compound  space group  theory  formation energy [eV per atom]
tetragonal Sr3FeNbO7  No. 107  ML-r2SCAN+U  -2.95